## (101̄)-oriented Pd1 Rh1 Te1 surface (space group P2₁/m)
ML-DFT (r2SCAN) results
adsorption energy of F by r2SCAN: 0.5 eV

## (100)-oriented Ce3 Tl1 surface (space group Pm3̄m)
an ML model of the study of adsorption in HSE06 (starting from r2SCAN+rVV10's structures) results
adsorption energy of H by HSE06: -0.9 eV

## (0001)-oriented Cu1 Pb3 Zr5 surface (space group P6₃/mcm)
an ML model of the study of adsorption in HSE06 (starting from r2SCAN's structures) results
adsorption energy of OH by HSE06: -2.3 eV

## (150)-oriented Mg1 N1 Th2 surface (space group Cmcm)
an ML model of the study of adsorption in HSE06 (starting from r2SCAN's structures) results
adsorption energy of OH by HSE06: -2.2 eV

## (310)-oriented F10 Hg4 Sr1 surface (space group I4/m)
an ML model of the study of adsorption in HSE06+D4 (starting from r2SCAN's structures) results
adsorption energy of S by HSE06+D4: 1.3 eV

## (110)-oriented Al2 Mg9 Pt3 Rh6 surface (space group I4/mmm)
an ML model of the study of adsorption in HSE06 (starting from r2SCAN's structures) results
adsorption energy of OH by HSE06: -1.1 eV

## (111)-oriented Ga2 Mn2 O7 surface (space group Fd3̄m)
ML-RPBE results
adsorption energy of OH by RPBE: 0.9 eV

## (001)-oriented S1 Sb1 U1 surface (space group P4/nmm)
an ML model of the study of adsorption in HSE06 (starting from r2SCAN's structures) results
adsorption energy of H by HSE06: 0.5 eV

## AgCuBeGeS4 (space group P1), (1-32) surface
ML-DFT (r2SCAN) results
adsorption energy of F by r2SCAN: -0.4 eV

## (001)-oriented Au2 In1 Zr1 surface (space group P4/mmm)
an ML model of the study of adsorption in HSE06 (starting from r2SCAN's structures) results
adsorption energy of Cl by HSE06: -1.2 eV

## (131)-oriented Ba1 Rh3 Te2 surface (space group Cmcm)
ML-RPBE results
adsorption energy of N by RPBE: 0.6 eV

## (112̄4)-oriented Be1 Sc1 Zn1 surface (space group P6̄m2)
ML-RPBE results
adsorption energy of Cl by RPBE: -2.4 eV